compound, method, remark, density [g/cm³]
"non-crystalline Sr–Ti–Si–O (31.6 at.% Sr, 6.1 at.% Ti, 6.1 at.% Si and 56.1 at.% O)", ML-r2SCAN+rVV10, a learned potential made the glass, 4.20